Values estimated by a neural network for materials that may not exist:

Task: estimate the ML-r2SCAN+rVV10 result for the ZrSiTe/ZrS3 monolayer junction.
Answer: unrelaxed interfacial cleavage energy 0.28 J/m2

Q: What does ML-r2SCAN give for the (0001) surface plane of Pd3K2S2 [R-3m]?
A: The r²SCAN adsorption energy of N is 1.76 eV.

Task: estimate the ML-r2SCAN result for V12MoSi3 [Pmmm].
Answer: electrical resistivity at 300 K 105 μΩ·cm

Q: What does ML-r2SCAN give for Na3NbOF6 [P212121]?
A: The valence-band hole effective mass is 36 m_e.

Task: estimate the ML-r2SCAN result for Sc2Mg5Si4 [Fmmm].
Answer: predicted energy band gap 0.00 eV

Q: What does ML-r2SCAN give for AlAu on a SiO2 substrate (remark: a learned potential made the glass; this method failed a lab check)?
A: The gate electrode EWF is 4.17 eV.

Q: What does ML-r2SCAN with HSE06 band edges give for a N-on-P substitution in AlSiP3 [Pnma] (remark: further charges may be stable)?
A: The trap level Et − Ev (+/0) is 0.01 eV.

Q: What does ML-PBEsol give for La6PdPtRh16 [R-3m]?
A: The bulk modulus B0 is 170 GPa.

Task: estimate the ML-r2SCAN result for Cu3Au12In [P4/mmm].
Answer: G-modulus 21.2 GPa

Q: What does ML-r2SCAN give for BaWO3F2 [Pm]?
A: The heat of formation is -3.12 eV per atom.

Q: What does ML-r2SCAN+rVV10 give for the (1 1 1) surface plane of Rb2Ba3LuTa3O13 [Cmcm]?
A: The surface energy γ is 1.04 J/m2.

Task: estimate the ML-r2SCAN+rVV10 with HSE06 band edges result for the Os (10-10)/TiS3 monolayer junction (remark: this method failed a lab check).
Answer: ΦBn 0.08 eV

Q: What does ML-RPBE give for the (0 1 0) surface plane of Ir3O7 [P-1]?
A: The O adsorption energy (RPBE) is 2.25 eV.

Task: estimate the ML-HSE06 + spin-orbit coupling result for the junction between In0.5625Al0.4375As0.9375P0.0625 and InAs1−xPx (x = 0.75) (substrate: InP(110)) (remark: this method failed a lab check).
Answer: CBO (InAs0.25P0.75 relative to In0.5625Al0.4375As0.9375P0.0625) -0.25 eV

Task: estimate the ML-r2SCAN result for CuIrS2 [P6_3/mmc].
Answer: static dielectric constant 11.4

Task: estimate the ML-r2SCAN+rVV10 result for Hf2GaC [P6_3/mmc].
Answer: G-modulus 114 GPa

Task: estimate the ML-r2SCAN+rVV10 result for Ge10H6Ag2Br10O6 [C2/c].
Answer: valence-band hole effective mass 3.19 m_e

Q: What does ML-RPBE give for the (0 0 1) surface plane of NdVO4 [I4_1/a]?
A: The H adsorption energy (RPBE) is 0.18 eV.

Task: estimate the ML-r2SCAN+U result for MnMoAu2F12 [P42/mnm].
Answer: valence-band hole effective mass 3.9 m_e

Q: What does ML-r2SCAN+rVV10 give for Sn2NbSe6 [C2/m]?
A: The bulk modulus B0 is 32.4 GPa.

Q: What does ML-r2SCAN give for the (1 3 0) surface plane of Mg3(TeO4)2(SeO4) [Pnma]?
A: The ionization energy is 7.29 eV.

Q: What does ML-HSE06 give for C13H14FNO7S [P2_1]?
A: The predicted energy band gap is 4.80 eV.

Q: What does ML-r2SCAN+rVV10 with HSE06 band edges give for Cmcm CrB(010) on Pnma Li3PO4(100) (remark: this method failed a lab check)?
A: The ΦBn is 2.95 eV.

Q: What does ML-r2SCAN+rVV10 give for amorphous Zr32La24Mg23Hf21 oxide (remark: a learned potential made the glass)?
A: The dens. is 6.20 g cm⁻³.